NSi$_{2}$Y in Amm2 / ML-r²SCAN / ε$_{2}$^inter(5 eV): 8.8